Estimated by a model fitted to DFT

* 4H-silicon carbide, N–Sb complex (N_i–Sb_Si): surrogate HSE (remark: shallow levels aren't counted) transition level above valence band (+2/+1) 0.47 eV